* Cs3MnO3 in P-1, triclinic, neutral vacancy on the O sublattice (VO), under oxygen-rich conditions: ML-r2SCAN meta-GGA ΔEf 4.20 eV
* HgMoS2 in C2/c, monoclinic, at 300 kelvin: ML-r2SCAN+rVV10 phonon thermal conductivity of the isotopically pure crystal 5.2 W/m·K
* Pm-3m YAg(110) on I4/mcm W5Si3(101): ML-r2SCAN+rVV10 (remark: this method failed a lab check) work of interfacial separation 3.18 J/m²
* Al0.5625Ga0.4375Sb/In0.25Al0.75As (substrate: InAs(001)): ML-HSE06 + SOC (remark: this method failed a lab check) valence band offset Ev(Al0.5625Ga0.4375Sb) − Ev(In0.25Al0.75As) 0.57 eV
* Cd2AuSbS4 in P-3m1, trigonal, W substitutional on Sb (WSb), under the most favorable growth conditions for the defect: ML-r2SCAN+rVV10 with HSE06 band edges (remark: further charges may be stable) formation energy ΔEf with the Fermi level at the center of the bandgap 2.58 eV
* Y3AgSiSe7 in P21, (10-3) surface, from the bulk band edges: ML-HSE06 hybrid DFT ionization potential (IP) 6.02 eV
* Zr2Ni2Pt in Immm, orthorhombic: ML-r2SCAN meta-GGA bulk elastic modulus 177 GPa
* Hf3Sb in Pm-3n, cubic: ML-r2SCAN meta-GGA predicted electronic band gap 0.00 eV